Estimates, from a fitted model

For each compound: ML-estimated band gap [electron volts]; ML-estimated Young's modulus [GPa]; ML-estimated enthalpy of formation ΔH_f [eV/atom]; ML-estimated Hill shear modulus [GPa]
Ce2Se0.1S0.9O2 [I4/mmm]: 2.35 126 -3.48 49
LiGa(SnSe3)2: 2.13 37.4 -0.69 15
CsRbAs2Se8: 1.89 20.0 -0.50 7.8
Mn2Te0.04S0.96O: 2.72 84 -1.46 33
Al2CdGe3Pd3S13: 2.07 50 -0.68 19
YRbSrSe3: 3.15 55 -2.09 22
Mg0.7408Hg0.1852Al0.066Te1.008: 1.91 35.0 -0.83 13
SnH5CBr0.8N2Cl2.2: 3.15 15.1 -0.47 6.0
Li0.9Rb0.1VCuO4: 2.14 114 -2.03 45
AgAuS4: 1.26 43.2 -0.07 17
RbTbSe4: 1.69 45.8 -1.33 18
BaZn2In2As0.8N3.2: 1.09 126 -0.32 51
Ni3S2O9: 4.39 138 -1.47 56
Nd2GeCoO6: 2.46 188 -2.80 74
Gd0.5Dy1.5O3: 5.14 170 -3.86 65
RuO5Fe0.05Cr0.95 [C2/c]: 0.49 67 -1.36 27
Cd0.4Ni0.6O: 2.67 166 -1.27 63
Cs2Ga2GeO6: 4.84 66 -2.13 25
NaGeNO4: 3.69 45.4 -1.22 18
Ga1.63Sb0.37S0.15: 0.73 68 -0.14 26
Cs3PS4: 3.68 15.9 -1.27 6.2
LiIn2BiO5: 2.96 125 -1.72 49
Mn2.65Ca0.35TeO6: 2.89 146 -1.92 58
Ag2SnSe1.2S1.8: 1.26 33.6 -0.31 12
KRb(PSe4)2: 2.29 19.1 -0.54 7.5
K0.96Li0.04TaO3: 3.57 300 -2.94 120
LiYbHg3Se5: 1.07 40.9 -0.83 16
Bi4Se3O4 [Amm2]: 0.83 56 -0.90 21
CuSbP2S6: 1.72 37.2 -0.30 15
PCrO3: 2.78 119 -2.28 47
H2ZrTe0.85Sb0.15O6: 3.52 135 -1.92 53
V2NiAg3O8 [C2/c]: 1.93 69 -1.52 26